Surrogate-model predictions

* wurtzite GaN, complex of Mn at a site normally held by Ga and a single C interstitial at nearest-neighbour separation: ML-predicted HSE06 binding energy (positive if they attract) (Mn_Ga(-1) + C_i(0) → Mn_Ga–C_i(-1)) 0.96 eV
* bulk 2H-MoS2, La substituting for Mo and Al on the Mo sublattice side by side: estimated HSE06 binding energy (positive if they attract) (between neutral defects) 1.37 eV
* monoclinic ZrO2, Sn occupying one Zr site as a nearest neighbour of B occupying one Zr site: ML-estimated HSE06 binding energy of the complex formed via B_Zr(+2) + Sn_Zr(0) → B_Zr–Sn_Zr(+2) 0.44 eV
* silicon, interstitial Cl next to interstitial Mn: ML-estimated HSE06 binding energy of the neutral pair 1.31 eV
* baddeleyite-type HfO2, La occupying one Hf site and In on the Hf sublattice side by side: ML-predicted HSE06 equilibrium binding energy at the conduction band's bottom -0.06 eV
* Cu2O in Pn-3m, P substituting for Cu immediately neighbouring the F_O substitutional defect: ML-predicted HSE06 binding energy (positive if they attract) (F_O(0) + P_Cu(+1) → F_O–P_Cu(+1)) 1.53 eV
* InGaZnO4 in P2/m, Cd on Zn's site next to K on Ga's site, an ordered alloy: estimated HSE06 stabilization energy of the pair in Cd_Zn(0) + K_Ga(+1) → Cd_Zn–K_Ga(+1) 0.11 eV
* wurtzite AlN, one N atom in an interstitial position adjacent to As substituting for N: ML-HSE06 binding energy with pair and constituents neutral 0.61 eV
* cubic GaAs, Hf on Ga's site next to interstitial H: estimated HSE06 complex binding energy with E_F at mid-gap 0.39 eV
* α-Al2O3 in R-3c, substitutional antimony on the aluminum sublattice beside substitutional barium on the aluminum sublattice: estimated HSE06 binding energy of the -3 complex -0.18 eV
* zinc-blende SiGe in F-43m, complex of a H atom at an interstitial site and an extra, interstitial Si atom, an ordered alloy: ML-HSE06 pair binding energy for a Fermi level at the conduction band's bottom 1.25 eV
* B4 ZnO, Sc substituting for Zn in the first coordination shell of the Mn_i defect: ML-estimated HSE06 binding energy (positive if they attract) (between neutral defects) 0.21 eV